A fitted model's guesses for materials that may not exist (not first-principles results).

When Ga2Zn5S8 [I-4m2] is calculated with ML-r²SCAN, the static permittivity is 8.8.